A fitted model's guesses for possibly hypothetical materials:

According to ML-r²SCAN, Ca$_{2}$AlSb$_{2}$ in C2/m has an optical reflectivity R at 450 nm of 43.6 %.
According to ML-r²SCAN, Ta$_{4}$CrMn in P4/mmm has a spin polarization of the density of states at the Fermi level of -21 %.
At the ML-r²SCAN level, Th$_{5}$MoAl$_{3}$ in P6$_{3}$/mcm shows a ρλ along the worst axis of 26.1 ×10⁻¹⁶ Ω m².
According to ML-r2SCAN+U, Cu$_{7}$NiCr$_{8}$Rh$_{32}$ in P$\bar{1}$ has a ρ$_{calc}$ of 11.1 g/cm^3.